Calculated results with some random noise added

Calculations on migration of the La interstitial in AlN (triply positive) with approximate DFT-r2SCAN (remark: In r2SCAN a form with the displaced host atom further from the guest, or the host further rearranged, lies up to 1.0 eV below the lowest compact form) yield a migration barrier within the (0 0 1) plane of 1.14 eV.
Calculations on a Ga–C defect pair (Ga_Si–Cᵢ) in Si with approximate DFT-HSE06 yield a binding energy of the complex (energy released on pairing) for EF = Ev + Eg/2 of 0.78 eV.
Calculations on a P–vacancy defect pair (PSe–VW) in 2H-WSe₂ with approximate DFT-HSE06 (remark: P_Se–v_W(+1) can rearrange into a lower defect; P_Se–v_W can rearrange into a lower defect) yield a binding energy of the complex (energy released on pairing) for P_Se⁰ + v_W⁰ + h⁺ -> (P_Se-v_W)⁺¹ of 0.66 eV.
Calculations on a Mg–Mg defect pair (MgCu–MgCu) in cuprite Cu₂O with approximate DFT-HSE06 yield a binding energy of the complex (energy released on pairing) for Mg_Cu⁺¹ + Mg_Cu⁺¹ -> (Mg_Cu-Mg_Cu)⁺² of 0.53 eV.